Surrogate-model predictions

Formula  Symmetry  System  Functional  Complex binding energy for EF at the CBM (positive if bound) [eV]
wurtzite GaN  P63mc  C on Ga's site next to Hf on Ga's site  ML-hybrid DFT (HSE06)  0.73